orthorhombic Al9In2La3 (Immm, orthorhombic) | ML-r²SCAN | universal anisotropy index 0.3
tetragonal Rh4IrFe7In4Al6 (P4/mmm, tetragonal) | ML-r²SCAN | width of hyperbolic range 0.00 eV